Surrogate-model predictions

Calculations on S on the N sublattice paired with F at a site normally held by N at nearest-neighbour distance in cubic BN with surrogate HSE06 (remark: shallow levels aren't counted) yield a +1/0 level, VBM-referenced of 4.79 eV.